Estimates for ideal, clean interfaces

## Cu3Al(100) (Pmmn)/RbLuS2(10-14) (R-3m)
surrogate r²SCAN+rVV10 results
remark: this method failed a lab check: work of separation
interface separation energy: 0.7 J/m^2

## C2/m Ni3Sn4(20-1) on R-3m RbSmO2(10-14)
surrogate r²SCAN+rVV10 results
remark: this method failed a lab check: work of separation
interface separation energy: 0.88 J/m^2

## Al(100) (Fm-3m)/RbYS2(10-11) (R-3m)
surrogate r²SCAN+rVV10 results
remark: this method failed a lab check: work of separation
interface separation energy: 0.31 J/m^2

## AlP(100) (F-43m)/SrTiO3(110) (Pm-3m)
surrogate r²SCAN+rVV10 results
interface separation energy: 1.21 J/m^2

## Fm-3m LaH2(110) on I-42m V3S(100)
surrogate r²SCAN+rVV10 results
interface separation energy: 1.87 J/m^2

## TiTc(110) (Pm-3m)/Ti2GaN(0001) (P6_3/mmc)
surrogate r²SCAN+rVV10 results
interface separation energy: 5.02 J/m^2

## ZrH2(101) (I4/mmm)/TiRe(110) (Pm-3m)
surrogate r²SCAN+rVV10 results
interface separation energy: 3.51 J/m^2

## Cu3Al(100) (Pmmn)/ZrSiO4(110) (I4_1/amd)
surrogate r²SCAN+rVV10 results
remark: this method failed a lab check: work of separation
interface separation energy: 0.93 J/m^2

## ScPtSb(110) (F-43m)/Ge(110) (Fd-3m)
surrogate r²SCAN+rVV10 results
interface separation energy: 1.79 J/m^2

## Re(0001)/BaO(001) stack
surrogate r²SCAN+rVV10 results
remark: this method failed a lab check: a work of adhesion's change between two substrates
work of interfacial separation per unit area: 1.18 J/m^2

## NbAs(001) (I4_1md)/BAs(111)A (F-43m)
surrogate r²SCAN+rVV10 results
remark: this method failed a lab check: work of separation
interface separation energy: 3.54 J/m^2

## La(0001) (P6_3/mmc)/TaNi2(112) (I4/mmm)
surrogate r²SCAN+rVV10 results
interface separation energy: 3.61 J/m^2

## P-3m1 NiTe2(0001) on I41/amd YSi2(101)
surrogate r²SCAN+rVV10 results
interface separation energy: 1.16 J/m^2

## I4/mmm SrGa4(101) on Im-3m Na(100)
surrogate r²SCAN+rVV10 results
interface separation energy: 1.29 J/m^2

## P-3m1 TiSe2(0001) on P6222 TaGe2(0001)
surrogate r²SCAN+rVV10 results
interface separation energy: 1.01 J/m^2

## P4/mmm Ba2Nb5O9(001) on Fm-3m CaSe(100)
surrogate r²SCAN+rVV10 results
remark: this method failed a lab check: work of separation
interface separation energy: 1.39 J/m^2